- monolayer MoSSe (S side down) in contact with Mo(100): ML-r2SCAN+rVV10 unrelaxed work of separation W$_{sep}$ 2.8 J/m2
- amorphous Si93W7 oxide: ML-r2SCAN+rVV10 (remark: a learned potential made the glass) density 2.6 g/cm³
- V$_3$Cr$_5$Ni$_8$Rh (R$\bar{3}$, no. 148): ML-r2SCAN meta-GGA ω$_p$ 1.9 eV
- Zn$_3$P$_2$O$_8$ (Cmce, no. 64): ML-r2SCAN, quasi-harmonic to first order α$_V$/3 at 300 K (r2SCAN) 8 10⁻⁶/K
- MgBeTe2 (I-42d), (102) surface: an ML model of the study of adsorption in HSE06+D4 (starting from r2SCAN+rVV10's structures) HSE06-D4 E$_{ad}$ of S 0.0 eV
- RbNiF3 (P63/mmc): ML-r2SCAN+U (remark: without LO-TO splitting) highest Γ-point phonon frequency 489 1/cm
- B$_7$H$_{11}$NO$_4$ (P2$_1$, no. 4): ML-HSE06 hybrid DFT predicted band-gap energy 6.3 eV
- NaNbO$_3$/BaZrO$_3$ heterostructure, (001) orientation, at the in-plane lattice constant of Ba$_{0.5}$Pb$_{0.5}$Zr$_{0.5}$Sn$_{0.5}$O$_3$: an ML model of a dielectric-dependent hybrid + spin-orbit coupling (remark: this method failed a lab check) CBO (BaZrO$_3$ relative to NaNbO$_3$) 1.8 eV
- monolayer BiOI in contact with NiTe$_2$: ML-r2SCAN+rVV10 unrelaxed work of separation W$_{sep}$ 0.2 J/m2
- SrO (Fm-3m), interstitial H: ML-HSE06 hybrid DFT (remark: further charges may be stable) charge-state transition level (0/+) referenced to the VBM 3.6 eV
- elemental silicon (P2$_1$, no. 4), (010)-oriented surface: ML-r2SCAN meta-GGA surface energy per unit area 1.4 J/m2
- Ta$_2$CN (P6$_3$/mmc, no. 194), (11$\bar{2}$0)-oriented surface: ML-DFT (PBEsol) E$_{vac}$ − E$_F$ 4.2 eV